# Machine-learning estimates (not simulated directly)

Compound; Symmetry; Method; Remark; Result
La6AgN; C2/m; ML-r²SCAN+rVV10; -; predicted bandgap energy 0.00 eV
Ti(0001)/YOF(0001) (rhombohedral oxyfluoride structure) interface; -; ML-r²SCAN+rVV10 with HSE06 band edges; -; electron barrier height 1.89 eV
TiNbTc; I4mm; ML-GGA-PBEsol; -; resistivity ρ at 300 K 12.8 μΩ·cm
cesium titanium oxide CsTi11O24; P21/m, No. 11; ML-r²SCAN+U; without LO-TO splitting; highest optical phonon frequency at Γ 978 cm⁻¹